Estimates, from a fitted model

# ML-estimated energy of formation [eV/atom]
Na2H2SO5 | -1.72
NdY12 | -0.08
ZrRe | -0.33
Sc2Mn17 | -0.11
Rb2Au5 | -0.24
Ge2S3 | -0.42
SiHg | 0.10
HoOs2Ge2 | -0.46
Mn0.2Co0.8S0.89 | -0.59
VAl2 | -0.24
TmRuSi3 | -0.66
F6Na2Ni | -2.27
RuW | -0.01
Na2P2O4 | -2.23
SPd2 | -0.27
LiLaF4 | -4.07
Cd2O6 | -0.53
caesium ozonide (CsO3) | -0.68
Al18.9Ge2.1Pt8 (I4_1/a, #88) | -0.75
CoNbF7 (P2_1/m, #11) | -2.86
Ba3Ta3N7 (P2/c, #13) | -1.30
Cu4N | 0.20
BaWO3 | -2.59
Eu0.9Ba0.1O | -3.13